Surrogate-model predictions for possibly hypothetical materials (not calculations):

Q: What does ML-r²SCAN give for Zr13Te24 (P-1)?
A: The g(EF) is 0.373 per eV per atom.